ML estimates for possibly hypothetical materials (not calculations):

[ML-r²SCAN+rVV10] amorphous SiYPOxNy (Si:Y:P = 62:31:7, O:N = 41:59) (remark: a learned potential made the glass): formation energy = -2.08 eV/atom
[ML-rev-vdW-DF2] As3Bi2 in R-3m, (01-12) surface plane: work function = 4.37 eV
[ML-r²SCAN] Y4HfAs5 in Cm: bulk modulus = 90 GPa
[ML-HSE] Ba2Pt(OH)8 in P21/c: estimated band gap = 4.53 eV
[ML-r²SCAN] LiNb2O4N in Cmcm: shear modulus = 54 GPa
[ML-r²SCAN+rVV10] Nb9GaNi2Te24 in P-6m2: shear modulus = 18.9 GPa
[ML-r²SCAN+rVV10] Li2HgSnSe4 in Pc, (10-2) surface plane, from the bulk band edges: ionization potential = 6.04 eV
[ML-r²SCAN+U] Ca2TaVO6 in P-1: bulk modulus = 180 GPa
[ML-r²SCAN] Pd2InPt in P63/mmc: plasma frequency = 5.21 eV
[ML-r²SCAN+rVV10] amorphous Y57La43 oxide (remark: a learned potential made the glass): Young's modulus = 92 GPa
[ML-r²SCAN with HSE06 band edges] Ag2MgSnS4 in I-4, Pt_Ag defect, in the growth that favours it most (remark: further charges may be stable): formation energy with Fermi level in mid gap = 2.04 eV
[ML-r²SCAN] MnPtZn in Imm2: plasma frequency = 4.61 eV
[ML-HSE06 with spin–orbit coupling] interface of Al0.0625Ga0.9375As0.5P0.5 with In0.375Ga0.625As0.5625P0.4375 grown on GaAs(001) (remark: this method failed a lab check): hole barrier from the first layer into the second = -0.08 eV
[ML-r²SCAN] Mn3Rh4Al in P4/mmm: estimated band gap = 0.00 eV
[ML-r²SCAN+U+rVV10] Cs2KCoCl6 in Immm: formation energy = -1.71 eV per atom
[ML-r²SCAN+U] Y2TbTiO6 in Cmc21: formation energy = -3.73 eV per atom
[an ML model of a learned potential] amorphous Si0.6La0.26Ta0.14O1.94: density = 4.12 g/cm³
[ML-r²SCAN] ScMn8Fe4 in P21/m (remark: without LO-TO splitting): highest zone-center phonon frequency = 319 cm⁻¹
[ML-r²SCAN] B(BrO3)3 in P63: static dielectric constant = 6.00
[ML-r²SCAN] Hf3Ni4Bi4 in I-42m (remark: without LO-TO splitting): highest zone-center phonon frequency = 220 cm⁻¹
[ML-r²SCAN] Hf4PN3 in R-3m: resistivity at 300 K = 30.9 μΩ cm
[ML-r²SCAN] KDyMo2O8 in Pbcn: mean lattice thermal conductivity with one isotope of each element at 300 K by the Boltzmann equation in r2SCAN = 1.24 W/(m K)
[ML-r²SCAN+rVV10] MgCO3 (10−14) covered by Pb (001) (remark: this method failed a lab check): work of separation = 0.28 J/m²
[ML-r²SCAN+rVV10] monolayer SnS2 contacted by RhTe2: unrelaxed work of separation = 0.26 J/m²